| crystal | system | theory | remark | formation energy with Fermi level at valence band top (charge 0) [eV] |
|---|---|---|---|---|
| cubic RuTe2 | Br-on-Te substitution (BrTe), growth conditions giving the lowest defect formation energy | ML-r2SCAN with HSE06 band edges | further charges may be stable | 1.09 |